ML-HSE predicts that NbC₂H₆SeCl₅ (Cmc2₁) has an estimated band-gap energy of 2.7 eV.

ML-r²SCAN with HSE06 band edges gives a F(O) center in Zr₉Sn₃Sb₄O₃₂ (C2) (remark: further charges may be stable) a (0/1-) CTL above the VBM of 2.5 eV.

ML-r²SCAN predicts that HfIn2Ge4 (I4/mmm) has an electron-phonon resistivity at 300 K of 36 μΩ cm.

ML-r²SCAN gives a Ca₃La₃Re₁₈Sn₄B₉(213̄0) slab (P6₃mc) a surface energy of 1.9 J/m².

ML-r²SCAN+rVV10 gives Li₂BeGeS₄ (Cmcm) a formation energy of -1.0 eV/atom.

ML-RPBE gives a Zn₈FeNi₄C(102) slab (P4/mmm) an adsorption energy of atomic hydrogen at the GGA-RPBE level of -0.4 eV.

an ML model of the study of adsorption in HSE06+D4 (starting from r²SCAN+rVV10's structures) predicts that a Sc₅Ge(010) slab (Cmcm) has an adsorption energy ΔE_O calculated with HSE06+D4 of -3.7 eV.

ML-r²SCAN+rVV10 with HSE06 band edges predicts that LaH₂(111) on top of Pr₂O₂Se(0001) (remark: this method failed a lab check; 4f levels left out) has a barrier height Φ_Bn of 0.5 eV.

ML-r²SCAN+U and HSE06 predicts that Li₄NiRuO₆ (C2) has a high-frequency dielectric constant of 5.6.

ML-r²SCAN gives a KSmSe₂(101̄4) slab (R3̄m) (from the bulk band edges) (remark: 4f levels left out) an ionization potential of 5.0 eV.

ML-r²SCAN predicts that CdCaSe₂ (R3̄m) has an isotopically pure average lattice thermal conductivity at room temperature (r2SCAN, BTE) of 2.1 W/m·K.

ML-r²SCAN+rVV10 with HSE06 band edges gives a Sb(Ge) center in ordered Mg₀.₅Cd₀.₅GeAs₂ (I4̄) (in the growth that favours it most) (remark: further charges may be stable) a formation energy with the Fermi level at midgap of 0.7 eV.